Estimates, from a fitted model

For each compound: ML-estimated atomic volume Ω [Å³]; ML-estimated incompressibility [GPa]
Co14AlSi 11.2 190
K<sub>2</sub>SiP<sub>2</sub> (Ibam) 27 24.8
CuC<sub>4</sub>F<sub>6</sub> (P-1) 12.3 14.6
potassium gallium iron fluoride (K2GaFeF7) 14.3 64
CsDy<sub>2</sub>Cl<sub>7</sub> 30 21.3
CeSiPd<sub>3</sub> 17.6 108
Ca<sub>0.85</sub>Yb<sub>0.15</sub> 44 17.7
Nb<sub>3</sub>Cd<sub>3</sub>AgF<sub>20</sub> 15.2 30.3
CeVTe<sub>4</sub>Br 30 30.1
SrCrAs<sub>2</sub>O<sub>7</sub> 13.5 63
Na<sub>8</sub>Sn<sub>3</sub>As<sub>2</sub>S<sub>14</sub> 24 22.9
Be<sub>3</sub>V<sub>4</sub>H<sub>20</sub>C<sub>4</sub>N<sub>2</sub>O<sub>12</sub> 8.9 37.4
SrSn<sub>2</sub> 32 36.8
Ba<sub>3</sub>FeN<sub>4</sub> 19.7 59
Rb3Ta2Br9 32 13.1
InAgTa<sub>2</sub>S<sub>7</sub> 20 59